# Machine-learning estimates (not calculations)

- Ag₂GeHgS₄ (Pmn2₁, #31), (100) surface, from the bulk band edges: ML-HSE06 valence band maximum below the vacuum level 6.2 eV
- amorphous Ga62Al32Ca6 oxynitride with 17% N: ML-r2SCAN+rVV10 (remark: a learned potential made the glass) elastic modulus (E) 127 GPa
- β-(Al₀.₆₂₅Ga₀.₃₇₅)₂O₃–β-Al₀.₇₅In₀.₂₅GaO₃ heterointerface on β-AlGaO₃(001): an ML model of a dielectric-dependent hybrid + SOC (remark: this method failed a lab check) valence band step from β-Al₀.₇₅In₀.₂₅GaO₃ to β-Al₁.₂₅Ga₀.₇₅O₃ -0.2 eV
- Ca2TiO4 (Pnma): ML-r2SCAN (remark: without LO-TO splitting) ω_max(Γ) 809 cm⁻¹